These calculated values have been blurred a little, so none is exact

Formula  Symmetry  System  Theory  Remark  Result
wurtzite AlN  -  Ca_Al substitutional defect paired with B at a site normally held by Al at nearest-neighbour distance  approximate HSE06  -  binding energy for all-neutral constituents 0.56 eV
cubic BN  -  substitutional Be on the B site adjacent to a single Mg atom replacing B  approximate HSE06  -  binding energy, neutral complex from neutral partners 1.42 eV
ferroelectric orthorhombic HfO2  -  O vacancy beside substitutional N on the O sublattice  approximate HSE06  a level of N_O–v_O may be missing  charge-conserving binding energy for N_O(-1) + v_O(-2) → N_O–v_O(-3) -0.26 eV
Hf0.5Zr0.5O2 in hafnia's polar orthorhombic form, with Hf and Zr in alternate (001) planes  -  La_Hf substitutional defect adjacent to the Y-on-Zr substitution  approximate HSE06  -  binding energy at E_F = the conduction band's bottom 0.24 eV
wurtzite GaN  -  complex of aluminum in place of one gallium atom and a manganese atom occupying a gallium site  approximate HSE06  -  stabilization energy of the pair in Al_Ga(0) + Mn_Ga(+2) → Al_Ga–Mn_Ga(+2) -0.7 eV
β-Si3N4  -  Al_Si-Si_N pair  approximate HSE06  -  binding energy associated with Al_Si(-1) + Si_N(-1) → Al_Si–Si_N(-2) -0.76 eV
alpha-Al2O3  R-3c  1NN complex of the Zn-on-Al substitution with Ti on the Al sublattice  approximate HSE06  -  complex binding energy for total charge -2 -0.12 eV
monoclinic ZrO2  -  complex of Mg substituting for Zr and substitutional Al on the Zr site at nearest-neighbour separation  approximate HSE06  -  binding energy (positive if they attract) (Fermi level at the conduction band's bottom) 0.01 eV
zinc-blende GaAs  F-43m  nearest-neighbor pair of substitutional selenium on the arsenic sublattice and a magnesium atom occupying a gallium site  approximate HSE06  -  binding energy (positive if they attract) (Fermi level at the conduction band's bottom) 0.59 eV
cubic Y2O3  -  first-neighbour pair formed by the Ca_Y substitutional defect and Al occupying one Y site  approximate HSE06  -  binding energy (positive if they attract) (between neutral defects) 1.04 eV
4H-SiC  P63mc  Sc on the Si sublattice directly beside substitutional P on the Si site  approximate HSE06  -  binding energy of the 0 complex 0.63 eV
bixbyite In2O3  -  complex of Hf on the In site and an In vacancy  approximate HSE06  Hf_In–v_In(+2) can rearrange into a lower defect; the host may rearrange around Hf_In–v_In(+2); the host may rearrange around v_In(+1)  binding energy for Hf_In(+1) + v_In(+1) → Hf_In–v_In(+2) 0.33 eV
c-Si  -  one Zn atom in place of a host Si atom as a nearest neighbour of one B atom in place of a host Si atom  approximate HSE06  -  reaction energy gain for B_Si(-1) + Zn_Si(0) → B_Si–Zn_Si(-1) 0.31 eV
tungstenite (WS2)  P63/mmc  substitutional Nb on the W site and an empty W lattice site side by side  approximate HSE06  -  charge-neutral pair binding energy 0.06 eV
InGaZnO4  P2/m  nearest-neighbour configuration of the N-on-O substitution and substitutional F on the O site, an ordered alloy  approximate HSE06  -  binding energy (positive if they attract) (between neutral defects) 1.64 eV
hexagonal La2O3  -  single N atom replacing O and a single La vacancy on neighbouring sites  approximate HSE06  the host may rearrange around N_O–v_La(0)  binding energy for E_F pinned at mid-gap -0.08 eV